Learned estimates of DFT results for possibly hypothetical materials:

crystal & symmetry & functional & states at Fermi level [per eV per atom] \\
\hline
ZrPtCu & No. 115 & ML-r2SCAN meta-GGA & 0.392 \\